Machine-learning estimates, not calculations

compound & space group & system & functional & remark & result \\
\hline
monoclinic HfO2 & - & complex of substitutional Na on the Hf site and the Na_Hf substitutional defect at nearest-neighbour separation & ML-predicted HSE06 & shallow levels aren't counted & transition level above valence band (-2/-4) 1.99 eV \\
diamond cubic Si & Fd-3m & Cr_i-Si_i pair & ML-estimated HSE06 & shallow levels aren't counted & thermodynamic +2/+1 level above the valence band 0.07 eV \\
α-quartz SiO2 & - & single Be interstitial and substitutional C on the O site on neighbouring sites & estimated HSE06 & shallow levels aren't counted & position of the +2/+1 level above the VBM 1.15 eV \\
wurtzite AlN & - & substitutional Fe on the Al site and Fe occupying one Al site on neighbouring sites & ML-HSE06 & shallow levels aren't counted & position of the 0/-1 level above the VBM 3.33 eV \\
4H-SiC & - & Bi at a site normally held by Si immediately neighbouring the C vacancy & surrogate HSE06 & shallow levels aren't counted & position of the -1/-2 level above the VBM 2.94 eV \\